{"compound": "NiIn2SiO6", "space_group": "P-3c1, No. 165", "method": "ML-r2SCAN+U", "predicted least direct gap [eV]": 2.51}
{"compound": "PbB2Se6", "space_group": "Cmc21, No. 36", "method": "ML-HSE06", "predicted least direct gap [eV]": 1.77}
{"compound": "Ba2CrCoCuSbF14", "space_group": "Pc, No. 7", "method": "ML-HSE06", "predicted least direct gap [eV]": 3.33}
{"compound": "RbZn4Sb3O12", "space_group": "R3, No. 146", "method": "ML-r²SCAN", "predicted least direct gap [eV]": 2.44}
{"compound": "Ru2MgMnO6", "space_group": "C2/m, No. 12", "method": "ML-r2SCAN+U", "predicted least direct gap [eV]": 0.46}
{"compound": "Cu3W4O4(PO4)5", "space_group": "Cc, No. 9", "method": "ML-r2SCAN+U", "predicted least direct gap [eV]": 1.11}
{"compound": "C2H7N3O", "space_group": "Cc", "method": "ML-r2SCAN+rVV10", "predicted least direct gap [eV]": 5.01}
{"compound": "Ba3InN3", "space_group": "P63/m", "method": "ML-HSE06", "predicted least direct gap [eV]": 1.03}
{"compound": "Rb2Li6CeO6", "space_group": "R-3, No. 148", "method": "ML-r²SCAN", "predicted least direct gap [eV]": 2.94}
{"compound": "SrHgSn2O6", "space_group": "Cmmm, No. 65", "method": "ML-HSE06", "predicted least direct gap [eV]": 2.18}
{"compound": "(H3O)CdCl2I", "space_group": "P-3m1", "method": "ML-HSE06", "predicted least direct gap [eV]": 3.77}
{"compound": "ordered Na2FeTa0.5Nb0.5O5", "space_group": "Pm, No. 6", "method": "ML-PBE0", "predicted least direct gap [eV]": 3.85}